Cd5In2Te8 in I-4m2 was studied in ML-HSE06, where its electronic polarizability equals 85 Å³ per formula unit.
Within ML-r2SCAN+rVV10, TbBiSe3 in R3m is found to have a vibrational Helmholtz energy A_vib at 50 K of 20.1 meV/atom.
Within ML-r2SCAN, CaAu7In2Si2 in C2/m is found to have a spin-orbit-corrected formation energy per atom of -0.27 eV per atom.
Within ML-r2SCAN, Ti5Al14In4RuRh2 in P3m1 is found to have a ⟨ε_2^inter⟩ (800–2500 nm) of 38.1.